Machine-learning estimates, not calculations

Calculations on R3c BaB2O4(11-20) on Fm-3m SrF2(111) with estimated r2SCAN+rVV10 yield an interface separation energy of 0.6 J m⁻².
With estimated r2SCAN+rVV10, we obtain for a tetragonal GeO₂(100)/trigonal Mg₃Sb₂(101̄1) junction an interface separation energy of 0.88 J m⁻².
With estimated r2SCAN+rVV10, we obtain for a hexagonal PtSn(101̄0)/anti-ThCr2Si2-type Gd₂BiO₂(001) junction an interface separation energy of 2.1 J m⁻².
With estimated r2SCAN+rVV10, we obtain for a tetragonal CdAs₂(100)/hexagonal CdS(101̄0) junction an interface separation energy of 0.62 J m⁻².
With estimated r2SCAN+rVV10, we obtain for a TiAl3-type NbGa₃(101)/face-centered cubic Th(111) junction an interface separation energy of 2.97 J m⁻².
Calculations on a β-Co(111)/delafossite PtCoO₂(0001) junction with estimated r2SCAN+rVV10 yield an interface separation energy of 5.65 J m⁻².
With estimated r2SCAN+rVV10, we obtain for the Tl(0001)/SrF₂(110) interface (remark: this method failed a lab check: a work of adhesion's change between two substrates) a work of interfacial separation per unit area of 0.34 J m⁻².
Calculations on the Cu(001)/LaAlO₃(101̄4) interface with estimated r2SCAN+rVV10 (remark: this method failed a lab check: a work of adhesion's change between two substrates) yield a work of interfacial separation per unit area of 1.22 J m⁻².
With estimated r2SCAN+rVV10, we obtain for a tetragonal YB₄(100)/cubic MgAu(111) junction an interface separation energy of 2.27 J m⁻².
Calculations on P4/mmm MnGa(001) on I4/mmm Sr3Ti2O7(001) with estimated r2SCAN+rVV10 (remark: this method failed a lab check: work of separation) yield an interface separation energy of 1.41 J m⁻².
With estimated r2SCAN+rVV10, we obtain for a hexagonal BN(0001)/orthorhombic Ca₂SnO₄(111) junction an interface separation energy of 0.54 J m⁻².
Calculations on a H-phase Ti₂AlN(0001)/monoclinic ZrTe₃(001) junction with estimated r2SCAN+rVV10 yield an interface separation energy of 2.38 J m⁻².
With estimated r2SCAN+rVV10, we obtain for a cubic V₃Sb(100)/γ-Ni(110) junction an interface separation energy of 4.61 J m⁻².
Calculations on an α-Ti₃SiC₂(0001)/hexagonal CdS(0001)A junction with estimated r2SCAN+rVV10 (remark: this method failed a lab check: work of separation) yield an interface separation energy of 3.54 J m⁻².
Calculations on a trigonal SiTe₂(0001)/L12 TmIn₃(111) junction with estimated r2SCAN+rVV10 yield an interface separation energy of 1.08 J m⁻².
Calculations on a hexagonal Hf₅Al₃N(101̄0)/cubic Ir(111) junction with estimated r2SCAN+rVV10 yield an interface separation energy of 5.17 J m⁻².
With estimated r2SCAN+rVV10, we obtain for a tetragonal SnO(001)/cubic HgF₂(110) junction an interface separation energy of 1.15 J m⁻².
Calculations on a TiO₂(110) [P4₂/mnm]/orthorhombic Rb₂S₃(110) junction with estimated r2SCAN+rVV10 yield an interface separation energy of 0.43 J m⁻².
With estimated r2SCAN+rVV10, we obtain for P63/mmc Cr2AlC(0001) on P212121 BaGeO3(001) (remark: this method failed a lab check: work of separation) an interface separation energy of 1.12 J m⁻².
Calculations on a tetragonal Sn(101)/SnSe(111) [Cmcm] junction with estimated r2SCAN+rVV10 (remark: this method failed a lab check: work of separation) yield an interface separation energy of 0.59 J m⁻².
Calculations on a cubic TiN(100)/cubic LaZn(100) junction with estimated r2SCAN+rVV10 yield an interface separation energy of 1.68 J m⁻².
Calculations on I4/mcm W5Si3(101) on Cmcm Al2TiO5(010) with estimated r2SCAN+rVV10 (remark: this method failed a lab check: work of separation) yield an interface separation energy of 1.45 J m⁻².
Calculations on an orthorhombic Zn₂SnO₄(010) [spinel (110)]/tetragonal InGaAs₂(100) [zincblende (110)] junction with estimated r2SCAN+rVV10 yield an interface separation energy of 1.43 J m⁻².
Calculations on a hexagonal Ti₂GaC(101̄0)/CrB-type TaB(001) junction with estimated r2SCAN+rVV10 yield an interface separation energy of 3.06 J m⁻².